Calculated results with some random noise added

approximate HSE06 gives a P monovacancy complexed with Ga-site Cd in gallium phosphide GaP (remark: v_P can rearrange into a lower defect) an Eb for Cd_Ga[1-] + V_P[0] → (Cd_Ga-V_P)[1-] (positive if bound) of 0.47 eV.